Estimates, from a fitted model

ML-estimated energy gap [electron-volts]:
TiAsIr is 1.55
Y2In2Te3O9 is 3.00
RbZnAs0.1Sb0.9Se3 is 1.72
Cu3NbS3.81Se0.19 is 2.54
Co2MnSO6 is 3.66
Ti3Bi4Te11.25Se0.75 is 0.13
Cr0.6Ga0.4Se is 1.13
CsLuO2 is 4.64
Gd3NbO7 (C2221) is 4.00
SiSe3 is 1.80
La3Te(BrO2)3 is 3.68
SbH8N4Cl is 4.02
Cd4GeS6Co0.0046Hg0.0004 is 2.50
Tl3BI6 is 2.45
ScCl5 is 3.73
HfNi3C6N6O8 is 3.51
Sc4Ba4YAlTe13 is 1.03
C3H10As0.2P0.8I is 4.45
CsInMo2O8 (Pnma) is 4.02
BaRh2Se4 is 0.85
MgAg2GeO4 is 2.44
NaYb(GeS3)2 is 2.15
Cs2PbI2Cl2 is 2.78
NaIn0.8Y0.2O2 is 4.03